Machine-learning estimates, not calculations

- Mo<sub>5</sub>Si<sub>3</sub> (101) [I4/mcm] covered by Pd (111) [Fm-3m]: ML-predicted r2SCAN+rVV10 work of separation 4.63 J/m^2
- Fm-3m HoN(100) on I4/mmm Na2HgO2(110): ML-predicted r2SCAN+rVV10 work of separation 0.84 J/m^2
- Sr<sub>2</sub>TiO<sub>4</sub> (001) [I4/mmm] covered by GdScO<sub>3</sub> (001) [Pnma]: ML-predicted r2SCAN+rVV10 work of separation 1.05 J/m^2
- AuZn (100) [Pm-3m] covered by V<sub>3</sub>Sn (100) [Pm-3n]: ML-predicted r2SCAN+rVV10 work of separation 2.96 J/m^2
- TaN (11-20) [P-62m] covered by HfIr<sub>3</sub> (100) [Pm-3m]: ML-predicted r2SCAN+rVV10 work of separation 3.83 J/m^2
- Cu (100) [Fm-3m] covered by TaB (111) [Cmcm]: ML-predicted r2SCAN+rVV10 work of separation 3.7 J/m^2
- CaSnO<sub>3</sub> (001) [Pnma] covered by InS (100) [Pnnm]: ML-predicted r2SCAN+rVV10 work of separation 0.71 J/m^2
- CaMg<sub>2</sub>Bi<sub>2</sub> (0001) [P-3m1] covered by PdCoO<sub>2</sub> (01-12) [R-3m]: ML-predicted r2SCAN+rVV10 (remark: this method failed a lab check: work of separation) work of separation 1.4 J/m^2
- LaFeO<sub>3</sub> (100) [Pnma] covered by YPt<sub>2</sub> (110) [Fd-3m]: ML-predicted r2SCAN+rVV10 (remark: this method failed a lab check: work of separation) work of separation 2.13 J/m^2
- MgAl<sub>2</sub>O<sub>4</sub> (110) [Fd-3m] covered by Fe<sub>3</sub>Si (110) [Fm-3m]: ML-predicted r2SCAN+rVV10 (remark: this method failed a lab check: work of separation) work of separation 1.64 J/m^2
- GaP (110) [F-43m] covered by KZnF<sub>3</sub> (110) [Pm-3m]: ML-predicted r2SCAN+rVV10 work of separation 0.94 J/m^2
- YbIn (111) [Pm-3m] covered by TiB<sub>2</sub> (10-12) [P6/mmm]: ML-predicted r2SCAN+rVV10 work of separation 2.65 J/m^2
- Ti<sub>3</sub>O (10-10) [P-31c] covered by HoMg (100) [Pm-3m]: ML-predicted r2SCAN+rVV10 work of separation 2.71 J/m^2
- P4/mmm MnPt(001) on Fm-3m TaC(100): ML-predicted r2SCAN+rVV10 work of separation 2.97 J/m^2
- SnSe<sub>2</sub> (0001) [P-3m1] covered by AlP (111)A [F-43m]: ML-predicted r2SCAN+rVV10 work of separation 0.66 J/m^2
- Pm-3m Fe4N(111) on I41md NbAs(101): ML-predicted r2SCAN+rVV10 work of separation 3.78 J/m^2
- PtGe (001) [Pnma] covered by NbAu<sub>2</sub> (10-10) [P6/mmm]: ML-predicted r2SCAN+rVV10 work of separation 3.63 J/m^2
- NbAs (001) [I4<sub>1</sub>md] covered by CaAg (010) [Cmcm]: ML-predicted r2SCAN+rVV10 work of separation 2.03 J/m^2
- BaTiO<sub>3</sub> (010) [Amm2] covered by Cu (111) [Fm-3m]: ML-predicted r2SCAN+rVV10 (remark: this method failed a lab check: work of separation) work of separation 1 J/m^2
- Co<sub>2</sub>B (110) [I4/mcm] covered by MgAu (110) [Pm-3m]: ML-predicted r2SCAN+rVV10 work of separation 3.01 J/m^2
- Nb (100) [Im-3m] covered by Pd (100) [Fm-3m]: ML-predicted r2SCAN+rVV10 work of separation 4.67 J/m^2
- Ho<sub>2</sub>O<sub>2</sub>Se (0001) [P-3m1] covered by YOF (0001) [R-3m]: ML-predicted r2SCAN+rVV10 work of separation 1.52 J/m^2
- TaSb<sub>2</sub> (10-1) [C2/m] covered by Mo<sub>2</sub>C (010) [Pbcn]: ML-predicted r2SCAN+rVV10 work of separation 2.27 J/m^2
- CdSe (11-20) [P6<sub>3</sub>mc] covered by ThN (100) [Fm-3m]: ML-predicted r2SCAN+rVV10 (remark: this method failed a lab check: work of separation) work of separation 1.18 J/m^2